Properties predicted by machine learning (not calculations).

We ran ML-r²SCAN+rVV10 on monoclinic ordered Rb₀.₅Na₀.₅MnTe₁.₅S₁.₅ [Pm] and found that its magnetic moment is 0.00 μB per atom. When orthorhombic ZrHf₃N [Pmn2₁] is calculated with ML-GGA-PBEsol, the magnetic moment is 0.00 μB per atom. We ran ML-r²SCAN on LaY2CuAs4 [I-42d] and found that its magnetic moment is 0.00 μB per atom. We ran ML-r²SCAN on cubic Mg₃Ni₆Cu₂ [Im-3m] and found that its magnetic moment is 0.09 μB per atom. We ran ML-r²SCAN+rVV10 on AlSnTaO6 [Pnc2] and found that its magnetic moment is 0.00 μB per atom. We ran ML-HSE06+D3 on monoclinic SbSiSe₃ [P2₁/c] and found that its magnetic moment is 0.00 μB per atom. When cubic Ti₃MoC [Pm-3m] is calculated with ML-GGA-PBEsol, the magnetic moment is 0.00 μB per atom. When Ba3Sr3Fe2Rh2O12 [R-3c] is calculated with ML-r²SCAN+U, the magnetic moment is 0.00 μB per atom.